| crystal | space group | functional | static dielectric constant κ |
|---|---|---|---|
| C10H12ClNO2 | P-1, no. 2 | ML-r²SCAN | 3.99 |